Approximate values from a learned model for known or invented materials (not first-principles results)

With ML-r²SCAN+rVV10 with HSE06 band edges, we obtain for the Bi (01-12)/MoSe2 monolayer junction (remark: this method failed a lab check) an electron barrier of 0.55 eV.

Calculations on V_Zn migration in zinc tungsten oxide (Cc) (ion charge: 2, path: the easiest) with ML-r²SCAN on a learned potential's paths yield a migration barrier of 1.09 eV.

With ML-r²SCAN+rVV10 with HSE06 band edges, we obtain for the ZrSiS/SnS2 monolayer junction (remark: this method failed a lab check) an electron barrier of 0.26 eV.

Calculations on In5As3Se3 (P31m) with ML-r2SCAN yield a bulk modulus of 34.9 GPa.

Calculations on Al0.75Ga0.25P/AlAs on GaAs(001) with ML-HSE06 + spin-orbit coupling (remark: this method failed a lab check) yield a hole barrier from the first layer into the second of -0.19 eV.

Calculations on a (010)-oriented ordered Sr1.5Ca0.5Ge surface (Ibam) (from the bulk band edges) with ML-HSE06 yield an ionization energy of 2.41 eV.

With ML-r2SCAN, we obtain for a (001)-oriented Sr2PtO3 surface (Immm) an ionization energy of 2.49 eV.

With ML-r²SCAN+rVV10, we obtain for a-SiZrYOxNy (Si:Zr:Y = 69:23:8, O:N = 59:41) (remark: a learned potential made the glass) a formation energy of -2.34 eV/atom.

With ML-HSE06, we obtain for V_Al in ordered AlAgTe0.5Se1.5 (P6122) (remark: further charges may be stable) a transition level above valence band (0/-1) of 0.61 eV.

Calculations on the (111) surface of Mg2TaGe2 (P4/mbm) with ML-r2SCAN yield a surface energy of 1.04 J/m2.

Calculations on CsLi2(OH)3 (P21/m) with ML-r2SCAN (remark: without LO-TO splitting) yield a top optical phonon of 3775 cm-1.

With ML-r2SCAN, we obtain for Sr3Ge2O7 (C2/m) (T = 300 K) an isotopically pure lattice thermal conductivity of 1.91 W/(m K).

Calculations on P4/nmm Ta2Se(001) on Im-3 IrP3(110) with ML-r²SCAN+rVV10 (remark: this method failed a lab check) yield a work of separation of 0.76 J/m².

Calculations on a-Ge0.18Se0.34S0.48 with ML-r²SCAN+rVV10 (remark: a learned potential made the glass) yield a Young's modulus of 11.6 GPa.

Calculations on Y4SeSiTe2 (P2/m) with ML-r2SCAN yield a shear modulus of 43.1 GPa.

Calculations on Li_Hg in Cu2HgIn2S5 (Cm) with ML-HSE06 (remark: further charges may be stable) yield a transition level above valence band (0/-1) of 0.07 eV.